# A fitted model's guesses for real and hypothetical materials (not calculations)

* PdRhMn2 in I4/mmm: ML-r²SCAN (remark: probably metallic, and in good metals electrons carry most of the heat) minimum lattice thermal conductivity 1.0 W/(m K)
* SrCdGd in P-62m: ML-r²SCAN (remark: probably metallic, and in good metals electrons carry most of the heat) minimum lattice thermal conductivity 0.32 W/(m K)
* NiCu8Co3Zn4O20 in P2/m: ML-r2SCAN+U (remark: probably metallic, and in good metals electrons carry most of the heat) minimum lattice thermal conductivity 1.5 W/(m K)
* Pt3Mg3Y2Sc in Amm2: ML-r²SCAN (remark: probably metallic, and in good metals electrons carry most of the heat) minimum lattice thermal conductivity 0.57 W/(m K)
* ZrScMnNiB8 in P6/mmm: ML-r²SCAN (remark: probably metallic, and in good metals electrons carry most of the heat) minimum lattice thermal conductivity 2.8 W/(m K)
* Pt5In in Cmmm: ML-r²SCAN (remark: probably metallic, and in good metals electrons carry most of the heat) minimum lattice thermal conductivity 0.68 W/(m K)
* Co5B8Os5Ru2 in P31m: ML-r²SCAN (remark: probably metallic, and in good metals electrons carry most of the heat) minimum lattice thermal conductivity 1.6 W/(m K)
* Li2Tl2GeTe6 in Cc: ML-r2SCAN+rVV10 minimum lattice thermal conductivity 0.27 W/(m K)
* SrAu4Al8Si in P4mm: ML-r²SCAN (remark: probably metallic, and in good metals electrons carry most of the heat) minimum lattice thermal conductivity 0.79 W/(m K)
* AlGa2B3 in P-1: ML-r²SCAN (remark: probably metallic, and in good metals electrons carry most of the heat) minimum lattice thermal conductivity 1.5 W/(m K)
* Er6BeCuPb2S14 in P21/c: ML-r²SCAN minimum lattice thermal conductivity 0.63 W/(m K)
* Sc5O in C2/c: ML-r²SCAN (remark: probably metallic, and in good metals electrons carry most of the heat) minimum lattice thermal conductivity 1.0 W/(m K)
* InSc2Ge2 in P4/mbm: ML-r²SCAN (remark: probably metallic, and in good metals electrons carry most of the heat) minimum lattice thermal conductivity 0.76 W/(m K)
* BaGe13 in Fm-3c: ML-r²SCAN (remark: probably metallic, and in good metals electrons carry most of the heat) minimum lattice thermal conductivity 0.72 W/(m K)
* IrSr3LiO6 in C2/c: ML-r²SCAN minimum lattice thermal conductivity 1.1 W/(m K)
* SnLuF5 in Cc: ML-r2SCAN+rVV10 minimum lattice thermal conductivity 0.64 W/(m K)
* Sc2CuZn9 in P4/mmm: ML-r²SCAN (remark: probably metallic, and in good metals electrons carry most of the heat) minimum lattice thermal conductivity 0.9 W/(m K)
* IrNiO4 in P2/c: ML-r2SCAN+U minimum lattice thermal conductivity 1.4 W/(m K)
* Y5IrMg3 in P63/mcm: ML-r²SCAN (remark: probably metallic, and in good metals electrons carry most of the heat) minimum lattice thermal conductivity 0.50 W/(m K)
* C7H13Br3HgP2 in Cc: ML-r2SCAN+rVV10 minimum lattice thermal conductivity 0.51 W/(m K)
* CaPdSi2O6 in R-3: ML-r²SCAN minimum lattice thermal conductivity 1.6 W/(m K)
* YBa5Te3Se3 in C2/m: ML-r2SCAN+rVV10 (remark: probably metallic, and in good metals electrons carry most of the heat) minimum lattice thermal conductivity 0.40 W/(m K)
* Ga2W4TaSi8 in I4/mmm: ML-r²SCAN (remark: probably metallic, and in good metals electrons carry most of the heat) minimum lattice thermal conductivity 1.4 W/(m K)
* BaMn2Al2 in I4/mmm: ML-r²SCAN (remark: probably metallic, and in good metals electrons carry most of the heat) minimum lattice thermal conductivity 0.68 W/(m K)
* BiGaSnO5 in C2/c: ML-r²SCAN minimum lattice thermal conductivity 1.0 W/(m K)
* Co7Mn in Fm-3m: ML-r²SCAN (remark: probably metallic, and in good metals electrons carry most of the heat) minimum lattice thermal conductivity 1.3 W/(m K)
* SnIn2AuBa in I4mm: ML-r²SCAN (remark: probably metallic, and in good metals electrons carry most of the heat) minimum lattice thermal conductivity 0.40 W/(m K)
* Zn2CoReO6 in P21/c: ML-r2SCAN+U minimum lattice thermal conductivity 1.4 W/(m K)
* K2CaAs(SH)S3 in P-1: ML-r2SCAN+rVV10 minimum lattice thermal conductivity 0.56 W/(m K)
* Na2MgSi3RuSeO13 in P2_1: ML-r²SCAN minimum lattice thermal conductivity 1.5 W/(m K)
* MoVY14 in Fm-3c: ML-r²SCAN (remark: probably metallic, and in good metals electrons carry most of the heat) minimum lattice thermal conductivity 0.47 W/(m K)
* TeSiBi in F-43m: ML-r²SCAN (remark: probably metallic, and in good metals electrons carry most of the heat) minimum lattice thermal conductivity 0.31 W/(m K)